Estimates, from a fitted model

For each compound: ML-estimated band gap [eV]; ML-estimated incompressibility [GPa]; ML-estimated point of fusion [K]; ML-estimated high-frequency dielectric constant; ML-estimated characteristic Debye temperature [kelvins]
Al0.76Ga0.24N 5.22 205 2500 4.35 840
KTe2Sc 1.67 31.9 1400 6.8 210
TeVS4 1.02 25.3 840 8.5 220
B5As1.4Sb0.6 2.30 113 1800 8.6 620
YbO3 3.40 105 1500 4.07 350
K0.4Li0.6SnAsO5 4.16 70 1400 3.01 410
Al0.05Cd0.93Sb0.07Te0.95 1.43 40.9 1200 7.6 160
Mg0.2Mn0.8GeN2 2.80 162 1700 5.4 550
HgTmCsSe3 2.46 28.4 1300 5.8 150
CdAl2S2.62Te1.38 3.07 39.4 1400 5.4 250
Dy0.02Gd1.98Ti2S2O5 (space group I4/mmm) 1.88 123 1900 6.1 400
Rb2TeBr1.2Cl4.8 2.36 15.5 880 3.70 150
Bi2Se2.67S0.33 0.40 42.5 960 20.6 180
Hg4K10Ge4S17 2.80 23.9 980 4.34 190
EuKSiO4 (space group P21) 3.21 78 1600 3.17 370
AlCuSe1.5S0.5 2.86 81 1400 5.9 300
Ba2Bi1.03As0.97Se5 1.19 37.3 1200 9.9 190
Ba3Ag2Ge2S8 2.72 43.7 1300 5.5 240
Rb2TeS4 2.20 16.0 700 4.89 170
K3Sb2I9 2.00 12.6 770 5.5 120
ErSbO3 3.34 67 1500 4.17 290
YNiAsO5 3.86 126 1800 3.50 470
Gd0.01Sm0.99B66 0.84 200 2300 8.8 1200
BaSe0.03S0.97 3.72 47.1 2300 4.39 240